According to ML-r²SCAN, the (001) surface of Zr3Sb (Cmcm) has a vacuum work function of 3.85 eV.
At the ML-r²SCAN level, a Zn4MgSc3(104) slab (P4/mmm) shows a vacuum work function of 3.94 eV.